* bilayer In2Se3: ML-r2SCAN+rVV10 (remark: this method failed a lab check) work of separation W_sep 0.297 J m⁻²
* amorphous B57Al43 oxide: ML-r2SCAN+rVV10 (remark: a learned potential made the glass) tensile modulus 73 GPa
* V6NSe2 (C2/m, #12), interchange of one N atom and one Se atom, charge: 0: ML-r2SCAN meta-GGA energy cost of swapping two nearby atoms 2.90 eV
* InAsTe3 (010) (Cmc2_1, #36), from the bulk band edges: ML-HSE06 hybrid DFT E_vac − E_VBM 5.20 eV